Estimated by a model fitted to DFT

Crystal; Symmetry; System; Method; Migration barrier [eV]
GaN; P63mc; B_int, q = -1, wurtzite; estimated r2SCAN; 1.68